* trigonal thallium aluminum vanadium fluoride TlAlVF6 [P312]: ML-r2SCAN+U (remark: without LO-TO splitting) highest phonon wavenumber at q = 0 (without LO–TO splitting) 590 cm^-1